* CAsOF$_7$ (#11): ML-r²SCAN conduction-band effective mass 1.39 m_e
* Mg$_4$Nb$_6$O$_{19}$ (#197): ML-r2SCAN+rVV10 conduction-band effective mass 0.94 m_e